Machine-learning estimates, not calculations

According to surrogate r²SCAN+rVV10, a cubic TiNiSn(110)/orthorhombic Na2S5(110) stack has a work of separation (WoS) of 2.21 J m⁻². At the surrogate r²SCAN+rVV10 level, a tetragonal NbAs(101)/tetragonal CoPt(101) stack shows a work of separation (WoS) of 3.15 J m⁻². At the surrogate r²SCAN+rVV10 level, a rhombohedral NaTmS2(0001)/monoclinic YNbO4(010) stack shows a work of separation (WoS) of 0.42 J m⁻². According to surrogate r²SCAN+rVV10, Pm-3m ThRh3(111) on I4/mcm Nb5Si3(101) has a work of separation (WoS) of 4.14 J m⁻². At the surrogate r²SCAN+rVV10 level, the interface between Al(111) and YVO4(100) (remark: this method failed a lab check: a work of adhesion's change between two substrates) shows an interfacial cleavage energy of 0.86 J m⁻². At the surrogate r²SCAN+rVV10 level, a monoclinic CoGe(110)/trigonal Mg3Sb2(10-11) stack (remark: this method failed a lab check: work of separation) shows a work of separation (WoS) of 1.61 J m⁻². According to surrogate r²SCAN+rVV10, a cubic FeSi(110)/tetragonal GeO2(110) stack has a work of separation (WoS) of 1.23 J m⁻². At the surrogate r²SCAN+rVV10 level, a full-Heusler Co2FeAl(110)/tetragonal Rb2HgO2(001) stack (remark: this method failed a lab check: work of separation) shows a work of separation (WoS) of 0.33 J m⁻². At the surrogate r²SCAN+rVV10 level, a body-centered cubic Mo(110)/orthorhombic CuSe2(010) stack shows a work of separation (WoS) of 3.32 J m⁻². At the surrogate r²SCAN+rVV10 level, P-3m1 Sc2C(0001) on P-3m1 NiTe2(0001) shows a work of separation (WoS) of 2.43 J m⁻². According to surrogate r²SCAN+rVV10, a tetragonal FePd(001)/delafossite PtCoO2(01-12) stack has a work of separation (WoS) of 3.77 J m⁻². According to surrogate r²SCAN+rVV10, P63/mmc LaSeF(0001) on Fm-3m BaF2(111) has a work of separation (WoS) of 0.85 J m⁻².